Estimates, from a fitted model

Columns: ML-estimated formation enthalpy [eV/atom]; ML-estimated bulk modulus [GPa]; ML-estimated coefficient of linear thermal expansion [ppm/K]
K2Fe3N24 is 0.40, 20, 26.2
Ca6BP5S20 is -1.20, 37, 14.0
NaRhF4 is -2.23, 57, 20.2
CdBi3Cl11 is -1.05, 22, 23.8
YbP3H6Se6 is -0.38, 17, 18.4
CuAsO5.5H3.3Li0.7 is -1.29, 47, 12.5
AlOF is -3.73, 160, 7.5
La2Mn is -0.03, 31, 11.9
Tl5Au13 is -0.03, 100, 21.6
Ru2NiB [Fm-3m] is -0.19, 290, 8.8
YbAs2 is -0.95, 71, 13.2
CoGe2 [P6/mmm, hexagonal] is -0.14, 140, 14.3
Tl2S3 is -0.24, 24, 20.7
CrAl2O4 is -3.07, 190, 6.3
Na3Zr is 0.13, 12, 39.9
TbNb0.12V5.88Sn6 is -0.28, 120, 10.5
MnRb3TiSb3S9 is -0.94, 28, 19.3
TeZnO4 [Pbcn, orthorhombic] is -1.39, 160, 8.0
V3Co is -0.18, 200, 7.9
ScNb2Pt8 is -0.80, 240, 8.7
Ag3HfF7 is -2.42, 54, 19.9
Ho2Pt2O7 [Fd-3m, cubic] is -2.24, 220, 6.9
ZnPO5H3 is -1.77, 46, 15.0
BaEuBe13 is -0.07, 80, 9.6
Al2BiTe3I15 is -0.42, 10, 28.8
K4Re2HI13 is -0.73, 13, 34.6
CaEr3Cd9Cl3O19 is -1.78, 100, 14.4
SiC3 is 0.00, 230, 2.0
Ba2CrO5 is -2.68, 55, 15.5
BaO6 is -0.81, 24, 28.8
AsH4As3 is 0.14, 12, 27.6
ScAg3I3Cl3 is -1.07, 20, 22.4